Machine-learning estimates, not calculations

At the ML-r²SCAN+rVV10 level, Ti4O5(101) deposited on Ag2F(01-11) shows a work of separation per unit area of 3.48 J/m2.
At the ML-r²SCAN+rVV10 level, NiSb(0001) deposited on Sr2NI(0001) (remark: this method failed a lab check: work of separation) shows a work of separation per unit area of 0.64 J/m2.
According to ML-r²SCAN+rVV10, Pt(001) on NaCl(001) (rock salt structure) (remark: this method failed a lab check: a work of adhesion's change between two substrates) has an interface separation energy of 0.59 J/m2.
At the ML-r²SCAN+rVV10 level, InGaAs2(112) [zincblende (110)] deposited on Sr3Sn2O7(100) shows a work of separation per unit area of 0.51 J/m2.
According to ML-r²SCAN+rVV10, V2AlC(0001) deposited on Zr3O(11-23) has a work of separation per unit area of 4.11 J/m2.
According to ML-r²SCAN+rVV10, Fm-3m Co2MnGe(110) on Cc Cu2GeSe3(010) (remark: this method failed a lab check: work of separation) has a work of separation per unit area of 2.03 J/m2.
According to ML-r²SCAN+rVV10, MoSi2(001) deposited on SiC2N4(110) (remark: this method failed a lab check: work of separation) has a work of separation per unit area of 0.98 J/m2.
According to ML-r²SCAN+rVV10, Pnma Pd3B(001) on P63/mmc Ti2GaC(0001) has a work of separation per unit area of 4.4 J/m2.
At the ML-r²SCAN+rVV10 level, Si3Ge(112) [diamond structure (110)] deposited on CaZrO3(100) shows a work of separation per unit area of 1.95 J/m2.
According to ML-r²SCAN+rVV10, Ge(110) deposited on Pb2OClF(010) has a work of separation per unit area of 0.59 J/m2.
At the ML-r²SCAN+rVV10 level, SrMoO4(112) covered by Pt(111) (remark: this method failed a lab check: a work of adhesion's change between two substrates) shows an interface separation energy of 0.76 J/m2.
At the ML-r²SCAN+rVV10 level, NiGe(210) covered by Pd(001) (remark: this method has passed no lab check, and failed one on pairs that react) shows an interface separation energy of 3.45 J/m2.
According to ML-r²SCAN+rVV10, I41md NbP(001) on P-1 Mg2V2O7(001) (remark: this method failed a lab check: work of separation) has a work of separation per unit area of 2.45 J/m2.
At the ML-r²SCAN+rVV10 level, Ti6Ge5(110) deposited on Be2C(111) (remark: this method failed a lab check: work of separation) shows a work of separation per unit area of 1.36 J/m2.
According to ML-r²SCAN+rVV10, Nb6C5(11-1) deposited on NbTe4(100) has a work of separation per unit area of 1.96 J/m2.
At the ML-r²SCAN+rVV10 level, Ta2AlC(0001) deposited on Nb2Se(100) shows a work of separation per unit area of 3.3 J/m2.
According to ML-r²SCAN+rVV10, Cr(110) deposited on As2Se3(010) (remark: this method failed a lab check: work of separation) has a work of separation per unit area of 2.28 J/m2.
According to ML-r²SCAN+rVV10, PtSn(10-10) deposited on YbPd(110) has a work of separation per unit area of 2.15 J/m2.
At the ML-r²SCAN+rVV10 level, cubic C(110) deposited on NaBr(110) shows a work of separation per unit area of 0.4 J/m2.
At the ML-r²SCAN+rVV10 level, NbSi2(11−21) covered by TiAl(101) (remark: this method has passed no lab check, and failed one on pairs that react) shows an interface separation energy of 3.58 J/m2.
According to ML-r²SCAN+rVV10, ZnO(11−20) covered by Pt3Sn(111) (remark: this method failed a lab check: a work of adhesion's change between two substrates) has an interface separation energy of 1.5 J/m2.
At the ML-r²SCAN+rVV10 level, Nb5Se4(100) deposited on Ni3Si(110) shows a work of separation per unit area of 2.35 J/m2.
According to ML-r²SCAN+rVV10, SrO(110) covered by La(111) (remark: this method failed a lab check: a work of adhesion's change between two substrates) has an interface separation energy of 1.63 J/m2.
At the ML-r²SCAN+rVV10 level, YGa2(0001) deposited on ZrB2(10-11) shows a work of separation per unit area of 2.57 J/m2.